## HfTiCN (space group P31m)
ML-r²SCAN results
interband ε2 at 2 eV: 6.18

## Ba2FeOsO6 (space group R-3m)
ML-r²SCAN+U shifted to the HSE06 gap results
n(E ⊥ c) at 589 nm: 2.58

## NaPbNi2Te2 (space group P63/mmc)
ML-r²SCAN results
reflectance at 450 nm: 38.2 %

## CeGa2Al2 (space group I4/mmm)
ML-r²SCAN results
interband ε2 at 1.25 eV: 31.2

## Nb5VCo2 (space group P-4m2)
ML-r²SCAN results
ρλ product along the least favorable axis: 18.3 ×10⁻¹⁶ Ω m²

## YRhGa6 (space group P4/mmm)
ML-r²SCAN results
real part of the dielectric function at 633 nm: -1.0

## Li2Tl2GeSe4 (space group Ibam)
ML-HSEsol results
magnetic moment per atom: 0.000 μ_B/atom

## BaZnOSe (space group P2/m), at 300 K
ML-r²SCAN+rVV10 results
isochoric volumetric heat capacity: 1.67 MJ/(m³ K)

## BeSiAs2 (space group P-42c)
ML-r²SCAN results
vibrational contribution to the free energy at 200 K: 43.4 meV/atom

## NiTi11O24 (space group Pmma)
ML-r²SCAN results
atomic volume: 10.3 Å³/atom

## Y2ScHfP4 (space group P2/m)
ML-r²SCAN results
interband ε2 at 1.5 eV: 6.7

## Bi6Ti3SeO18 (space group P1), Bi monovacancy (V_Bi), Δμ at the growth limit of lowest defect ΔHf
ML-r²SCAN with HSE06 band edges results
remark: further charges may be stable
formation energy at the VBM for charge state +2: 2.50 eV